Q: What does ML-r²SCAN+rVV10 give for a-Se0.61As0.28Ge0.11 (remark: a learned potential made the glass)?
A: The formation energy relative to the pure elements is -0.09 eV per atom.

Task: estimate the ML-r²SCAN+rVV10 result for a-O0.93Cu0.07 (3.084 g/cc) (remark: a learned potential made the glass).
Answer: formation energy relative to the pure elements -0.17 eV per atom

Task: estimate the ML-r²SCAN+rVV10 result for amorphous titanium zinc oxynitride (Ti0.59Zn0.41O1.06N0.353) (remark: a learned potential made the glass).
Answer: formation energy relative to the pure elements -2.34 eV per atom

Q: What does ML-r²SCAN+rVV10 give for a-B0.75Ga0.15Ge0.1Ox (remark: a learned potential made the glass)?
A: The formation energy relative to the pure elements is -2.34 eV per atom.

Task: estimate the ML-r2SCAN result for Co0.6Ni0.23Ti0.17 metallic glass (remark: a learned potential made the glass).
Answer: formation energy relative to the pure elements -0.05 eV per atom

Q: What does ML-r²SCAN+rVV10 give for amorphous Al47Si37Sc16 oxynitride with 30% N (remark: a learned potential made the glass)?
A: The formation energy relative to the pure elements is -2.60 eV per atom.

Q: What does ML-r2SCAN give for amorphous Co57Ni25B8Si10 (remark: a learned potential made the glass)?
A: The formation energy relative to the pure elements is -0.02 eV per atom.

Q: What does ML-r²SCAN+rVV10 give for Si0.943C0.057:H glass (12 at.% H, mass density 2.339 g cm⁻³) (remark: a learned potential made the glass)?
A: The formation energy relative to the pure elements is 0.25 eV per atom.

Q: What does ML-r²SCAN+rVV10 give for a-Se0.74Al0.21As0.05 (remark: a learned potential made the glass)?
A: The formation energy relative to the pure elements is -0.38 eV per atom.

Q: What does ML-r²SCAN+rVV10 give for amorphous silicon zirconium yttrium oxynitride (Si0.44Zr0.42Y0.14O0.847N0.722) (remark: a learned potential made the glass)?
A: The formation energy relative to the pure elements is -2.45 eV per atom.

Task: estimate the ML-r2SCAN result for amorphous Fe78P15Si7 (remark: a learned potential made the glass).
Answer: formation energy relative to the pure elements -0.10 eV per atom

Q: What does ML-r²SCAN+rVV10 give for a-Se0.38Te0.32Si0.19Ge0.11 (remark: a learned potential made the glass)?
A: The formation energy relative to the pure elements is -0.17 eV per atom.